Estimates for ideal, clean interfaces

When AgMg(110)/Ti-terminated Ti5Si3(10−11) is calculated with surrogate r2SCAN+rVV10 (remark: this method has passed no lab check, and failed one on pairs that react), the work of separation W_sep is 2.32 J/m². We ran surrogate r2SCAN+rVV10 on P63/mcm Sc5Si3(0001) on Pm-3m NiAl(110) and found that its work of separation W_sep is 2.6 J/m². When HoRh(111) on a TaO2(100) substrate is calculated with surrogate r2SCAN+rVV10, the work of separation W_sep is 2.2 J/m². When K2Pt(110) on a RbCaF3(110) substrate is calculated with surrogate r2SCAN+rVV10, the work of separation W_sep is 0.61 J/m². We ran surrogate r2SCAN+rVV10 on Ag(111)/YB2(10−11) (remark: this method has passed no lab check, and failed one on pairs that react) and found that its work of separation W_sep is 2 J/m². We ran surrogate r2SCAN+rVV10 on YGe3(010) on a ScPt3(100) substrate and found that its work of separation W_sep is 4.03 J/m². When R-3m BaNiF6(10-10) on I222 Ag2BaSnSe4(001) is calculated with surrogate r2SCAN+rVV10, the work of separation W_sep is 0.79 J/m². When V2GaC(0001) on a MgO(100) substrate is calculated with surrogate r2SCAN+rVV10 (remark: this method failed a lab check: work of separation), the work of separation W_sep is 0.91 J/m². We ran surrogate r2SCAN+rVV10 on La(001) on IrSi(011) (MnP structure) (remark: this method has passed no lab check, and failed one on pairs that react) and found that its work of separation W_sep is 3.36 J/m². When ErSb(100) on a SiC(100) [F-43m] substrate is calculated with surrogate r2SCAN+rVV10 (remark: this method failed a lab check: work of separation), the work of separation W_sep is 3 J/m². When NbGa3(101) on a ZnO2H2(001) substrate is calculated with surrogate r2SCAN+rVV10 (remark: this method failed a lab check: work of separation), the work of separation W_sep is 1.35 J/m². When Cu3Au(111)/SrO-terminated SrTiO3(001) is calculated with surrogate r2SCAN+rVV10 (remark: this method failed a lab check: a work of adhesion's change between two substrates), the work of separation W_sep is 0.82 J/m².